Formula  Space group  Functional  Formation energy [eV per atom]
Au2Si2O5  P2_1/c, No. 14  ML-DFT (r2SCAN)  -1.86
TiLaIn  Cmcm  ML-DFT (r2SCAN)  -0.31
Ho2Nb8Cr3Se20  Fmmm, No. 69  ML-r²SCAN+rVV10  -1.13
LaIn6Sb18As7S48  C222, No. 21  ML-r²SCAN+D4  -0.40